README: all listed values are machine-learned estimates of what the stated method would give and should not be cited as calculations or measurements. Some random noise has been added.

In surrogate HSE06, the interstitial trapping energy (energy before capture minus energy after, neutral charge states throughout) associated with one boron atom in an interstitial position trapped by a dopant-vacancy complex of composition Sn3V in diamond cubic silicon (Fd-3m) is 5.3 eV.
For the segregation energy (dopant energy at the best interface site minus that inside the semiconductor) for the Pt3Si/SiGe(001) heterointerface hosting an interstitial chromium atom (remark: an idealized interface), the surrogate r²SCAN value is about -2.24 eV.
In the case of the LaGa2/Si(001) interface with the Cr_i defect (remark: an idealized interface), the interface segregation energy (lowest-energy interface site minus semiconductor bulk site) from surrogate r²SCAN is -0.8 eV.
The surrogate HSE06 result for the binding energy Eb for neutral pair from neutral constituents (positive means attraction) of Br on Si's site next to interstitial Hf in zinc-blende SiGe (F-43m, an ordered alloy) is 1.9 eV.
In the case of a substitutional Fe impurity next to a Li interstitial defect in Si, the binding energy of the complex (neutral defects, positive if bound) from surrogate HSE06 is 1.7 eV.
The surrogate r2SCAN+rVV10 result for the relaxed work of separation (impurity left on the energetically preferred surface) of Cu3Au(111) on IrO2(110) (rutile type) with nitrogen at a dose of 7.5e14 cm^-2 between them (remark: this method has passed no lab check, and failed one on pairs that react) is 0.4 J/m2.
Evaluating the film-substrate work of separation (including relaxation, with the impurity remaining on the surface where it is more stable) for Ca(111) deposited over 8.3e14 atoms/cm² of magnesium on Al-terminated Ti2AlC(0001) (211 MAX type) (remark: not checked against measurements) with surrogate r²SCAN gives 1.1 J/m2.
With surrogate r²SCAN, the segregation energy (negative when the best interface site is more stable than a site inside the semiconductor) for an interstitial iron atom at an interface site in the Cu/Si(001) stack (remark: an idealized interface) is about -1.9 eV.
With surrogate HSE06, the binding energy for neutral defects (positive = bound) for Mg on In's site next to interstitial Zr in InGaZnO4 (P2/m, an ordered alloy) is about 3.8 eV.
At the surrogate r²SCAN level, the impurity-modified work of separation for an interface holding 1.3e15 zirconium atoms per square centimetre between Cu(111) and Nb-terminated NbB2(0001) (aluminium diboride type) (remark: not checked against measurements) is 2.6 J/m2.
With surrogate HSE06, the Eb (neutral defects, positive if bound) for a pair made of a silver atom occupying a boron lattice site and a molybdenum atom occupying a boron lattice site in zinc blende BAs is 0.6 eV.
